Machine-learning estimates, not calculations

formula & space group & case & functional & remark & result \\
\hline
hafnon (HfSiO4) & - & Mo_Hf-Y_Hf complex & surrogate HSE06 & shallow levels aren't counted & ε(0/-1) − E_V 3.53 eV \\
fluorite CaF2 & - & O interstitial beside P at a F site & ML-estimated HSE06 & shallow levels aren't counted & transition level for +1/0 relative to the VBM 3.93 eV \\
cubic BAs & - & interstitial F beside substitutional Si on the As sublattice & estimated HSE06 & shallow levels aren't counted & 0/-2 charge-state transition energy above the VBM 1.25 eV \\
wurtzite AlN & - & one Ni atom in an interstitial position directly beside Ge at a site normally held by Al & ML-predicted HSE06 & shallow levels aren't counted & thermodynamic +2/+1 level above the valence band 1.79 eV \\
β-Ga2O3 & - & interstitial O atom paired with N on the O sublattice at nearest-neighbour distance & ML-predicted HSE06 & shallow levels aren't counted & +4/+3 level relative to the VBM 0.55 eV \\
4H-SiC & P6$_3$mc, hexagonal & substitutional Mg impurity at the Si site adjacent to a substitutional vanadium impurity at the C site & surrogate HSE06 & shallow levels aren't counted & transition level ε(0/1+) measured from the VBM 0.76 eV \\
cubic MgO & No. 225 & complex of an interstitial vanadium atom and nitrogen incorporated on the oxygen sublattice & surrogate HSE06 hybrid DFT & shallow levels aren't counted & charge-state transition level (3+/2+) referenced to the VBM 0.61 eV \\
α-quartz SiO2 & - & Sn on Si's site next to Y on Si's site & estimated HSE06 & shallow levels aren't counted & 0/-1 thermodynamic level (from VBM) 2.28 eV \\